Calculated results with some random noise added

InGaZnO4 [P2/m], one H atom in an interstitial position directly beside a vacant In site, an ordered alloy
functional: approximate HSE06
remark: v_In–H_i(+2) can rearrange into a lower defect; the host may rearrange around v_In–H_i(+2); the host may rearrange around v_In(0)
defect-pair binding energy for v_In(0) + H_i(+1) + h⁺ → v_In–H_i(+2): 1.88 eV

zinc-blende GaP, P vacancy beside a N atom occupying a P site
functional: approximate HSE06
remark: N_P–v_P can rearrange into a lower defect
thermodynamic charge transition level (+1/-1) from the valence band: 1.1 eV

diamond cubic Si [Fd-3m], complex of Ga substituting for Si and one Cr atom in an interstitial position at nearest-neighbour separation
functional: approximate HSE06
ε(+1/0) referenced to the valence band edge: -0.04 eV

α-quartz SiO2, Hf_Si substitutional defect in the first coordination shell of one B atom in place of a host Si atom
functional: approximate HSE06
remark: the host may rearrange around B_Si–Hf_Si(+1)
transition level above valence band (+1/0): 0.78 eV